Estimated by a model fitted to DFT

With ML-estimated r²SCAN+rVV10, we obtain for tetragonal SrGa4(112) deposited on cubic SrTl(100) a work of separation per unit area of 1.3 J/m2.

Calculations on Fd-3m NdMg2(111) on P6/mmm YGa2(0001) with ML-estimated r²SCAN+rVV10 yield a work of separation per unit area of 2.3 J/m2.

Calculations on orthorhombic LaLuO3(100) deposited on cubic AlAs(110) with ML-estimated r²SCAN+rVV10 yield a work of separation per unit area of 2 J/m2.

With ML-estimated r²SCAN+rVV10, we obtain for Hf(0001) on W2C(111) (ζ-Fe2N structure) (remark: this method has passed no lab check, and failed one on pairs that react) an interface separation energy of 4.5 J/m2.

With ML-estimated r²SCAN+rVV10, we obtain for trigonal La2O3(01-11) deposited on orthorhombic AlGaN2(100) [wurtzite (11-20)] a work of separation per unit area of 2.2 J/m2.

Calculations on body-centered cubic Na(110) deposited on tetragonal KInTe2(110) with ML-estimated r²SCAN+rVV10 (remark: this method failed a lab check: work of separation) yield a work of separation per unit area of 0.9 J/m2.

With ML-estimated r²SCAN+rVV10, we obtain for orthorhombic Fe3Al2Si4(001) deposited on hexagonal Ti2AlC(0001) a work of separation per unit area of 4.3 J/m2.

With ML-estimated r²SCAN+rVV10, we obtain for P63/mmc Tm(10-10) on Pm-3m Ni3Ge(100) a work of separation per unit area of 4.3 J/m2.

Calculations on cubic TaC(100) deposited on rhombohedral CuAlO2(01-12) with ML-estimated r²SCAN+rVV10 (remark: this method failed a lab check: work of separation) yield a work of separation per unit area of 0.9 J/m2.

Calculations on cubic LuMg(110) deposited on tetragonal Pd4S(100) with ML-estimated r²SCAN+rVV10 yield a work of separation per unit area of 4.4 J/m2.

Calculations on Pm-3m TiIr3(111) on P4/mmm CoPt(001) with ML-estimated r²SCAN+rVV10 yield a work of separation per unit area of 4.9 J/m2.

Calculations on P63mc MoN(10-10) on I4/mcm AgAuF4(100) with ML-estimated r²SCAN+rVV10 (remark: this method failed a lab check: work of separation) yield a work of separation per unit area of 3.3 J/m2.